Surrogate-model predictions for possibly hypothetical materials (not simulated directly):

crystal, symmetry, theory, result
Sr2SeBr2, P-3m1, ML-r2SCAN+rVV10 shifted to the HSE06 gap, refractive-index anisotropy at 589 nm 0.03
Sr4NdGdGa2Cu4O14, P1, ML-r2SCAN and HSE06, peak electromechanical coupling k² of the shear thickness mode 2 %